amorphous Co59Fe22Nb19 by ML-r²SCAN (remark: a learned potential made the glass) -> ΔE_form 0.07 eV/atom